1. amorphous Ga36Si5As59 (at.%): ML-r2SCAN+D3 (remark: a learned potential made the glass) predicted band gap excluding tail states 1.7 eV